Surrogate-model predictions (not first-principles results)

ML-r²SCAN+U run on Ni2FeO2(AlO3) (Pbam, No. 55) finished: hole mass = 2.69 m_e
ML-r²SCAN run on BeFeBiS4 (P4122, No. 91) finished: predicted band gap = 0.43 eV
ML-r²SCAN run on Al(Te) alloy at 400 K finished: free energy of segregation to grain boundaries = -1.10 eV
ML-HSE06 + spin-orbit coupling run on Hg0.125Mg0.875Se0.625Te0.375/InAs0.75Sb0.25 on CdSe(001) (remark: this method failed a lab check) finished: electron barrier from the first layer into the second = -1.02 eV
ML-HSE run on Ag2LiTa6S12(PS4)3 (P1) finished: predicted band gap = 1.91 eV
ML-r²SCAN run on (011)-oriented Nb12Sn3As surface (Pmmm, No. 47) finished: work function = 4.03 eV
ML-r²SCAN run on Ba2Al2Ga2Pd3Pt3 (P3m1), (10-10) surface finished: work function = 3.44 eV
ML-r²SCAN run on BiAlTe2 (R3m, No. 160) finished: bulk modulus = 21.1 GPa
ML-r²SCAN run on PdCuAl3 (P3m1, No. 156) finished: plasma frequency = 5.60 eV
ML-r²SCAN with HSE06 band edges run on Ti3Cu4/AlN(0001) (remark: this method failed a lab check) finished: electron barrier = 2.81 eV
ML-HSE run on Cu2CdGeTe2O2 (Fmm2, No. 42) finished: predicted band gap = 0.09 eV
ML-r²SCAN+rVV10 run on amorphous Ag21Si14Ge14Se51 (remark: a learned potential made the glass) finished: formation energy = -0.20 eV/atom
ML-r²SCAN run on ScZnFe (P63/mmc), neutral Zn vacancy, Zn-rich finished: formation energy = 1.53 eV
ML-r²SCAN+rVV10 run on C6H10Br4AgB8 (P21/c, No. 14) finished: hole mass = 6.4 m_e
ML-r²SCAN run on MgOAg2 (I-42d) finished: predicted band gap = 0.00 eV
ML-r²SCAN run on MgCo2S4 (Fd-3m) (remark: without LO-TO splitting) finished: highest zone-center phonon = 417 cm⁻¹